| Compound | Symmetry | Method | Remark | Result |
|---|---|---|---|---|
| Lu2Sc4Ti3W3C12 | P2/m | ML-r²SCAN | - | ω<sub>p</sub> 2.94 eV |
| glassy Te<sub>59</sub>Si<sub>32</sub>As<sub>9</sub> | - | ML-r²SCAN+rVV10 | a learned potential made the glass | energy of formation ΔE<sub>f</sub> 0.04 eV atom⁻¹ |